Estimated by a model fitted to DFT

AlNbO4(110) covered by Hf3Ge2(110); ML-r²SCAN+rVV10 (remark: this method failed a lab check: work of separation); work of separation 2.26 J/m²
Th(111) covered by Ru(10-11); ML-r²SCAN+rVV10; work of separation 4.39 J/m²